{"compound": "hexagonal YFe₃Al₂", "space_group": "P6/mmm", "method": "ML-r2SCAN", "formation energy from the elements [eV atom⁻¹]": -0.2}
{"compound": "monoclinic HfTaSe₄", "space_group": "C2/m", "method": "ML-r2SCAN", "formation energy from the elements [eV atom⁻¹]": -1.2}
{"compound": "orthorhombic Sr₂TiNb₂Tl₄O₁₁", "space_group": "Fmm2", "method": "ML-PBE0", "formation energy from the elements [eV atom⁻¹]": -2.3}
{"compound": "LiCaP", "space_group": "P4/nmm", "method": "ML-r2SCAN", "formation energy from the elements [eV atom⁻¹]": -1.2}
{"compound": "K2Pa2P2O11", "space_group": "C2/c", "method": "ML-r2SCANh", "formation energy from the elements [eV atom⁻¹]": -3.1}
{"compound": "Na2NiBr4", "space_group": "Cmmm", "method": "ML-r2SCAN+U+rVV10", "formation energy from the elements [eV atom⁻¹]": -1.3}
{"compound": "orthorhombic LaAgAl₂Ga", "space_group": "Amm2", "method": "ML-r2SCAN", "formation energy from the elements [eV atom⁻¹]": -0.5}
{"compound": "orthorhombic Na₂NpGeO₆", "space_group": "Fmmm", "method": "ML-r2SCAN", "formation energy from the elements [eV atom⁻¹]": -2.4}